{"formula": "Os(0001) on TaC(110) (rock salt structure)", "xc": "ML-r²SCAN+rVV10", "remark": "this method failed a lab check", "work of separation [J/m²]": 5.3}
{"formula": "film of vanadium (110) on β-YF3-structured yttrium fluoride (111)", "xc": "ML-r²SCAN+rVV10", "remark": "this method failed a lab check", "work of separation [J/m²]": 1.1}
{"formula": "film of palladium (111) on wolframite-structured zinc tungstate (010)", "xc": "ML-r²SCAN+rVV10", "remark": "this method failed a lab check", "work of separation [J/m²]": 1.0}
{"formula": "Pd(001) on LiF(001) (rock salt structure)", "xc": "ML-r²SCAN+rVV10", "remark": "this method failed a lab check", "work of separation [J/m²]": 0.5}
{"formula": "film of gallium (010) on boron nitride (110) (zinc blende type)", "xc": "ML-r²SCAN+rVV10", "remark": "this method failed a lab check", "work of separation [J/m²]": 0.8}
{"formula": "film of yttrium (0001) on molybdenum disilicide-structured tungsten disilicide (110)", "xc": "ML-r²SCAN+rVV10", "remark": "this method failed a lab check", "work of separation [J/m²]": 3.4}
{"formula": "film of yttrium (0001) on titanium disilicide (001) (C49 type)", "xc": "ML-r²SCAN+rVV10", "remark": "this method failed a lab check", "work of separation [J/m²]": 3.1}
{"formula": "Ag(111) on Li2SiO3(100) (lithium metasilicate structure)", "xc": "ML-r²SCAN+rVV10", "remark": "this method failed a lab check", "work of separation [J/m²]": 0.4}